# Estimates from a network trained on simulations for known or invented materials

Within ML-DD-RSH-CAM, Li on Ca's site in Ca4Bi2O (I4/mmm) (remark: further charges may be stable) is found to have a transition level above valence band (0/-1) of 0.00 eV. Within ML-DFT (r2SCAN), lead in silver at 750 K is found to have a free energy of segregation to grain boundaries of -0.28 eV. CuAu(101) on NaF(110) (rock salt structure) was studied in ML-r²SCAN+rVV10 (remark: this method failed a lab check), where its work of separation equals 0.55 J/m². Within an ML model of a dielectric-dependent hybrid with spin–orbit coupling, the β-Ga$_{1.25}$Al$_{0.75}$O$_3$/β-In$_{0.25}$Al$_{0.75}$GaO$_3$ heterojunction on a (010) β-Al$_{1.25}$In$_{0.25}$Ga$_{0.5}$O$_3$ substrate (remark: this method failed a lab check) is found to have an electron barrier from the first layer into the second of -0.30 eV. Within an ML model of the study of adsorption in HSE06 (starting from r²SCAN's structures), the (100) surface plane of SrMgZnN$_2$ (C2/m, No. 12) is found to have an adsorption energy of HCOO by HSE06 of -2.11 eV. Al$_4$Zn$_3$Sn$_2$As$_{10}$ (I4/mmm, No. 139) was studied in ML-DFT (r2SCAN), where its estimated band gap equals 0.00 eV. Pb2BaMoO6 (P21/c) was studied in ML-r²SCAN+U, where its shear modulus equals 18.4 GPa. Fr3NaSn3Te8 (P4/nbm) was studied in ML-DFT (r2SCAN), where its electronic permittivity by r2SCAN equals 6.38. Sr$_3$Al$_2$O$_6$ (Cm, No. 8) was studied in ML-hybrid DFT (HSE06), where its estimated band gap equals 4.82 eV. KRb2Mg3H3F6 (Pmma) was studied in ML-r²SCAN+rVV10, where its shear modulus equals 39.8 GPa. Within ML-DFT (r2SCAN), Sc2Co2O7 (Fd-3m) is found to have an estimated band gap of 0.42 eV. Within ML-DFT (r2SCAN), Co-C-B glass (9 at.% C and 7 at.% B, balance Co) (remark: a learned potential made the glass; the modulus is about 15% above a fully relaxed glass's) is found to have a Young's modulus of 164 GPa. MnMgSe$_2$ (P$\bar{4}$m2, No. 115) (temp. 300 K) was studied in ML-r²SCAN+rVV10, where its isotopically pure lattice thermal conductivity equals 14.8 W/(m K). the 4H-SiC–amorphous B$_{0.1}$Al$_{0.9}$N interface was studied in ML-r²SCAN with hybrid band edges (remark: a learned potential made the glass; this method failed a lab check), where its electron barrier equals 0.43 eV. Cs$_2$BeF$_4$ (Pnma, No. 62) was studied in ML-hybrid DFT (HSE06), where its electronic permittivity equals 2.13. The (101) surface plane of ordered SrMo$_{0.75}$W$_{0.25}$O$_4$ (I4$_1$/a, No. 88) (from the bulk band edges) was studied in ML-hybrid DFT (HSE06), where its ionization energy equals 7.01 eV. Within ML-hybrid DFT (HSE06), amorphous Si$_{16.1}$Y$_{12.3}$Sc$_9$O$_{59.5}$N$_{3.1}$ (remark: a learned potential made the glass) is found to have an estimated gap with tail states of 5.06 eV. Within ML-DFT (r2SCAN), LaGaWO6 (P-31c) is found to have a shear modulus of 54 GPa. Within ML-DFT (r2SCAN), the CdTe(110)/Gd$_3$Si$_5$ interface is found to have an interface energy of -0.07 J/m². amorphous Ti0.6Pr0.4O1.8 on 4H-SiC was studied in ML-r²SCAN with hybrid band edges (remark: a learned potential made the glass; this method failed a lab check; 4f levels left out), where its electron barrier equals -0.17 eV. LaPd$_4$In$_2$Sn (P2$_1$/c, No. 14) was studied in ML-DFT (r2SCAN), where its energy of formation equals -0.72 eV/atom. Sr$_2$Sc$_2$Tl$_5$AgTe$_{13}$ (P$\bar{4}$2m, No. 111) was studied in ML-r²SCAN+rVV10 (remark: without LO-TO splitting), where its top optical phonon equals 227 cm-1. Within ML-DFT (r2SCAN), BaTl4Sn4O15 (Cmc21) is found to have a bulk modulus of 144 GPa. Zn migration by the vacancy mechanism in Zn4Ta2O9 (P-3c1) (charge: 2, path: the easiest) was studied in ML-r²SCAN on a learned potential's paths, where its migration barrier equals 0.72 eV.